Estimates from a network trained on simulations for materials that may not exist.

At the ML-r²SCAN level, Zn8Ni25Sn15 in Cmcm shows an ε′(633 nm) of -2.4.
According to ML-r²SCAN, Ba3Mg3Si6RhAu2 in I-4 has an ε′(633 nm) of 3.9.
At the ML-r²SCAN level, La3In3AsS8 in R-3m shows an ε′(633 nm) of 8.1.
At the ML-r²SCAN level, TaVMo2B4 in Cm shows an ε′(633 nm) of -0.5.
At the ML-r²SCAN level, Hf2InV5 in Pbam shows an ε′(633 nm) of 4.9.
At the ML-r²SCAN level, Ta3Cu2Te12Rh3Au in Imma shows an ε′(633 nm) of 8.0.
At the ML-r²SCAN level, Sc4TcPt2 in R-3m shows an ε′(633 nm) of -0.7.
According to ML-r²SCAN, SrPdInSi2 in I-4m2 has an ε′(633 nm) of 6.2.
According to ML-r²SCAN, HfPd6Sn in Fm-3m has an ε′(633 nm) of 8.6.
According to ML-r²SCAN, Zr2AlZn3Fe6Ge2 in P63/mmc has an ε′(633 nm) of -1.4.
According to ML-r²SCAN, BGaSe2 in I4/mcm has an ε′(633 nm) of 10.1.
At the ML-r²SCAN level, BaCu2InSn in P4/nmm shows an ε′(633 nm) of -7.9.
At the ML-r²SCAN level, La8FeP16Ru7 in R3m shows an ε′(633 nm) of 8.5.
According to ML-r²SCAN, VCo3B2 in P6/mmm has an ε′(633 nm) of -1.6.
According to ML-r²SCAN, La6AgMg5 in Cmmm has an ε′(633 nm) of -6.7.
According to ML-r²SCAN, Sc2Pt5Zn in Pbam has an ε′(633 nm) of 12.0.
According to ML-r²SCAN, SrY3Mn4 in R3 has an ε′(633 nm) of -1.8.
At the ML-r²SCAN level, BaCu5AuGe2 in P4/mmm shows an ε′(633 nm) of -6.1.
At the ML-r²SCAN level, InTaS2 in P-6m2 shows an ε′(633 nm) of 2.3.
According to ML-r²SCAN, Hf3Ta2Zn15Pd10 in I-42d has an ε′(633 nm) of -4.6.
According to ML-r²SCAN, LaYIr2B2N2 in P4mm has an ε′(633 nm) of 5.6.
At the ML-r²SCAN level, MgIr5Ga6 in Immm shows an ε′(633 nm) of -0.2.
According to ML-r²SCAN, LaAgGa in P-6m2 has an ε′(633 nm) of -3.4.
At the ML-r2SCAN+rVV10 level, Sr2LaEu4YSe8 in Cmm2 shows an ε′(633 nm) of 4.6.
At the ML-r²SCAN level, Ca3Rh2B in C2/c shows an ε′(633 nm) of -0.9.
At the ML-r2SCAN+rVV10 level, Ag3SBr6 in Cmc21 shows an ε′(633 nm) of 3.8.
At the ML-r²SCAN level, ScMg2Ga in P4/mmm shows an ε′(633 nm) of -2.5.
At the ML-r2SCAN+rVV10 level, AlZr4F8 in R-3m shows an ε′(633 nm) of 5.9.
At the ML-r²SCAN level, ZrMoN in P4/nmm shows an ε′(633 nm) of 6.7.
According to ML-r²SCAN, AgPd2Zn2Rh2 in R-3m has an ε′(633 nm) of -8.0.
According to ML-r²SCAN, Zr3IrGe2 in P-3m1 has an ε′(633 nm) of 2.7.
At the ML-r2SCAN+rVV10 level, NiPdP in P-3m1 shows an ε′(633 nm) of -2.2.